Machine-learning estimates for real and hypothetical materials.

Formula; Space group; Functional; R at λ = 633 nm [%]
Al3AgSr; Cmcm, No. 63; ML-r²SCAN; 56.6